# Properties predicted by machine learning for real and hypothetical materials (not calculations)

Q: What does ML-r2SCAN+rVV10 give for K<sub>6</sub>Rb<sub>4</sub>Re<sub>5</sub>F<sub>25</sub> [No. 62]?
A: The magnetic energy difference ΔE = E<sub>other</sub> − E<sub>FM</sub> (lowest-energy other order) is -1 meV per magnetic atom.

Q: What does ML-r2SCAN+rVV10 and r2SCAN give for SrP<sub>2</sub>F<sub>12</sub> [No. 2]?
A: The IR intensity summed over all modes is 4382 km/mol.

Task: estimate the ML-r2SCAN+rVV10 result for Nb(110) on a ruthenium diboride-structured RuB<sub>2</sub>(210) substrate.
Answer: equilibrium interface separation d<sub>eq</sub> 1.4 Å

Q: What does ML-r2SCAN+rVV10 give for Mg<sub>3</sub>Zn<sub>7</sub>HgTe<sub>4</sub>Se<sub>7</sub> [No. 1]?
A: The highest long-wavelength LO phonon frequency ω<sub>LO</sub> is 310 cm-1.

Task: estimate the ML-DFT (r2SCAN) result for La6Sc4Si12Ni7Ir9 [Amm2].
Answer: RMS Fermi velocity 2.9 ×10⁵ m/s

Task: estimate the ML-r2SCAN+rVV10 result for Cu<sub>3</sub>VS<sub>4</sub> [No. 166].
Answer: magnetization 0.01 T

Task: estimate the ML-DFT (r2SCAN) result for MnTaGe [P-62m].
Answer: bulk-to-shear modulus ratio 1.7

Task: estimate the ML-r2SCAN+rVV10 with HSE06 band edges result for V<sub>Te</sub> in Li<sub>2</sub>InAlTe<sub>4</sub> [No. 82] (under the most favorable growth conditions for the defect) (remark: further charges may be stable).
Answer: formation energy in the -1 charge state with the Fermi level at the valence band maximum 3.9 eV